Provenance: each value below was estimated by a machine-learned model emulating the named method, and none was calculated or measured. Some random noise has been added.

Estimated total complex binding energy (summed formation energies of the neutral constituents minus that of the neutral cluster) for a complex of one vacancy and one Al and one Bi on adjoining lattice sites in Si (Fd-3m) (surrogate HSE06): 3.5 eV.
The short answer is that the surrogate HSE06 stepwise interstitial binding energy for the Te3V complex in silicon after capturing the B interstitial (remark: all defects neutral) is about 2.03 eV.
This section concerns a defect pair in SiGe (F-43m) with Sb substituting for Si next to N on the Ge sublattice, whose pair binding strength (energy by which the neutral pair lies below its separate neutral constituents) in surrogate HSE06 is about 1.5 eV.
Here the incremental binding energy (separate cluster and interstitial minus the combined complex, all neutral) for a vacant site bordered by two B in substitutional positions in germanium after capturing Mn at an interstitial site is given by surrogate HSE06 as about 4.0 eV.
Within the surrogate HSE06 approximation, the pair binding strength (energy by which the neutral pair lies below its separate neutral constituents) for a single N interstitial and C at an interstitial site in adjacent positions in the germanium lattice takes the value 2.32 eV.
Surrogate HSE06 pair binding energy (energy of the isolated neutral defects minus that of the neutral pair) for the Zr-on-Si substitution paired with the Al-on-Ge substitution at nearest-neighbour distance in SiGe, ordered as zinc blende (the real alloy is random): 0.00 eV.
Method: surrogate HSE06; property: binding energy (separated minus paired, all defects neutral); structure: the first-neighbour pair formed by Zn occupying one Ge site and La occupying one Si site in SiGe; value: 1.7 eV.
Applied to the complex formed when one H atom in an interstitial position joins the Si3V complex in Ge, surrogate HSE06 gives the incremental binding energy (separate cluster and interstitial minus the combined complex, all neutral) as 2.0 eV.
The entry for a single Si vacancy and the Co_Ge substitutional defect side by side in SiGe records the surrogate HSE06 pair stabilization energy (energy saved by combining two neutral defects into a neutral complex) as 0.89 eV.
Here the pairing energy (isolated neutral defects minus neutral pair, positive if bound) for the F-on-Si substitution next to an extra Pd atom between lattice sites in silicon is given by surrogate HSE06 as 2.9 eV.
The surrogate HSE06 number for the trapping energy (energy released when the neutral cluster binds one more neutral interstitial) of interstitial W added to a complex of one vacancy and three Bi on adjoining lattice sites in Si is 1.4 eV.
Here the pairing energy (isolated neutral defects minus neutral pair, positive if bound) for O occupying one Ge site adjacent to an interstitial Ti atom in germanium is given by surrogate HSE06 as 3.1 eV.
For the trapping energy (energy released when the neutral cluster binds one more neutral interstitial) of an extra N atom between lattice sites added to the TeV complex in Si, surrogate HSE06 yields 4.41 eV.
